Q: What does ML-HSE06 with spin–orbit coupling give for a Ga0.6875In0.3125As/In0.625Ga0.375As0.625Sb0.375 heterostructure (substrate: Al0.9375Ga0.0625Sb(001))?
A: The predicted bandgap of In0.3125Ga0.6875As is 0.18 eV.

Task: estimate the ML-r2SCAN result for tetragonal ordered ScGa0.25In0.75 (P4/mmm).
Answer: root-mean-square Fermi velocity 4.4 ×10⁵ m/s

Q: What does ML-r2SCAN give for monoclinic Mo4Rb3K3S13 (C2)?
A: The vibrational free energy F_vib at T = 100 K is 28 meV atom⁻¹.

Task: estimate the ML-r2SCAN result for tetragonal AgZrSc (P4/nmm).
Answer: hyperbolic window width 0.00 eV

Task: estimate the ML-r²SCAN shifted to the HSE06 gap result for hexagonal ZnMg2ScAs3 (P63/mmc).
Answer: refractive index extrapolated to infinite wavelength 3.3

Task: estimate the ML-r2SCAN result for orthorhombic RuMgB2 (Pnma).
Answer: reflectance at a wavelength of 650 nm 50 %

Q: What does ML-r²SCAN+rVV10 give for tetragonal ThK2Br5Cl (I4mm)?
A: The cohesive energy of the solid is 4.0 eV per atom.

Task: estimate the ML-PBEsol result for trigonal VTiAsC (P-3m1).
Answer: V/N 12 A^3/atom